Q: What does ML-r²SCAN+rVV10 give for tetragonal BaVSe (space group P4/nmm, No. 129)?
A: The Drude plasma frequency is 1.88 eV.